crystal	functional	remark	estimated Tauc gap [eV]
amorphous La45Al33Si22 oxide	ML-r2SCAN with HSE06's shift	a learned potential made the glass; this method failed a lab check	6.02
amorphous aluminum silicon oxynitride (Al0.56Si0.44O0.824N0.597)	ML-r2SCAN with HSE06's shift	a learned potential made the glass; this method failed a lab check	5.05
amorphous Ga28Te51Se21	ML-r2SCAN with HSE06's shift	a learned potential made the glass; this method failed a lab check	0.83
a-Hf0.75Ti0.2La0.05O1.98	ML-r2SCAN with HSE06's shift	a learned potential made the glass; this method failed a lab check	4.36
a-S0.68Se0.26Ge0.06	ML-r2SCAN with HSE06's shift	a learned potential made the glass; this method failed a lab check	2.10
a-Al0.52Hf0.48O1.74	ML-r2SCAN with HSE06's shift	a learned potential made the glass; this method failed a lab check	5.76
amorphous boron aluminum oxynitride (B0.63Al0.37O0.462N0.692)	ML-r2SCAN with HSE06's shift	a learned potential made the glass; this method failed a lab check	4.68
a-Ge0.35Ta0.3Sb0.22S0.13	ML-r2SCAN with HSE06's shift	a learned potential made the glass; this method failed a lab check	1.47
amorphous Ti51Si24Zr19Y6 oxide	ML-r2SCAN with HSE06's shift	a learned potential made the glass; this method failed a lab check	4.30
amorphous In19Te47Se34	ML-r2SCAN with HSE06's shift	a learned potential made the glass; this method failed a lab check	0.77
a-Ca0.62B0.38O1.19	ML-r2SCAN with HSE06's shift	a learned potential made the glass; this method failed a lab check	5.86
a-BiGaOx (Bi:Ga = 80:20)	ML-r2SCAN with HSE06's shift	a learned potential made the glass; this method failed a lab check	3.09